Sc2Ir5Sb (Pbam) was studied in ML-r2SCAN, where its intensity reflection coefficient at 633 nm equals 54.4 %.
Within ML-r2SCAN, Ge1 Hf4 N2 (P-3m1) is found to have an intensity reflection coefficient at 633 nm of 57.9 %.